Machine-learning estimates, not calculations

cubic Li(110) on a cubic Fe₃Si(111) substrate was studied in surrogate r2SCAN+rVV10, where its work of separation (WoS) equals 2.21 J m-2.